Estimated by a model fitted to DFT

I-42m Cu2ZnSiTe4(001) on I-42d MgSiAs2(001) / estimated r²SCAN+rVV10 / work of separation: 0.79 J/m²
P6/mmm LaCu2(10-11) on Pnma Cr3C2(001) / estimated r²SCAN+rVV10 / work of separation: 3.15 J/m²
Pm-3n W(100) on Fd-3m Ge(111) / estimated r²SCAN+rVV10 (remark: this method failed a lab check: work of separation) / work of separation: 3.52 J/m²
orthorhombic Ru4Si3(001) on a cubic ZrN(100) substrate / estimated r²SCAN+rVV10 / work of separation: 2.93 J/m²
orthorhombic Nb3B4(001) on a cubic MgO(100) substrate / estimated r²SCAN+rVV10 (remark: this method failed a lab check: work of separation) / work of separation: 0.63 J/m²
cubic ZrRu(100) on a cubic LaRu2(111) substrate / estimated r²SCAN+rVV10 / work of separation: 3.21 J/m²
cubic K2PtCl6(100) on a cubic HoN(100) substrate / estimated r²SCAN+rVV10 / work of separation: 0.39 J/m²
tetragonal TaO2(110) on a cubic ZnAl2S4(100) substrate / estimated r²SCAN+rVV10 (remark: this method failed a lab check: work of separation) / work of separation: 1.47 J/m²
orthorhombic LaRh(001) on a trigonal SnSe2(0001) substrate / estimated r²SCAN+rVV10 (remark: this method failed a lab check: work of separation) / work of separation: 2.37 J/m²
I-42d CuBSe2(103) on Fm-3m CaF2(110) / estimated r²SCAN+rVV10 / work of separation: 0.4 J/m²
TiSi2(021) (Cmcm) on a cubic LuRh2(110) substrate / estimated r²SCAN+rVV10 / work of separation: 4.3 J/m²
I4/mmm Gd2BiO2(103) on Fm-3m Rh(110) / estimated r²SCAN+rVV10 / work of separation: 2.4 J/m²
P4/nmm LaOF(001) on Pm-3m BaZrO3(100) / estimated r²SCAN+rVV10 / work of separation: 1.72 J/m²
cubic ThTe(111) on a tetragonal CuInSe2(101) substrate / estimated r²SCAN+rVV10 (remark: this method failed a lab check: work of separation) / work of separation: 2.4 J/m²
cubic Cu(111) on a rhombohedral Ba3Nb2O8(0001) substrate / estimated r²SCAN+rVV10 (remark: this method failed a lab check: work of separation) / work of separation: 0.38 J/m²
P21/m TaS3(10-2) on Im-3m Nb(100) / estimated r²SCAN+rVV10 / work of separation: 3.37 J/m²
P-3m1 Mg3Sb2(0001) on Fm-3m K2Se(111) / estimated r²SCAN+rVV10 / work of separation: 0.58 J/m²
tetragonal TiSb2(101) on a tetragonal Nb4N5(100) substrate / estimated r²SCAN+rVV10 / work of separation: 1.86 J/m²
cubic Cu(100) on a tetragonal CuAl2(110) substrate / estimated r²SCAN+rVV10 / work of separation: 3.04 J/m²
Fm-3m HoS(100) on Fm-3m Ca(100) / estimated r²SCAN+rVV10 / work of separation: 1.31 J/m²
tetragonal MoO2(001) on a rhombohedral Bi2Se3(0001) substrate / estimated r²SCAN+rVV10 (remark: this method failed a lab check: work of separation) / work of separation: 0.75 J/m²
hexagonal Ti(10-10) on a cubic LaTe(100) substrate / estimated r²SCAN+rVV10 / work of separation: 2.07 J/m²
orthorhombic BaSiN2(010) on an orthorhombic GeSe(001) substrate / estimated r²SCAN+rVV10 / work of separation: 0.44 J/m²
Ag(001) coating on X1 oxyorthosilicate-structured La2SiO5(−101) / estimated r²SCAN+rVV10 (remark: this method failed a lab check: a work of adhesion's change between two substrates) / work of separation: 0.71 J/m²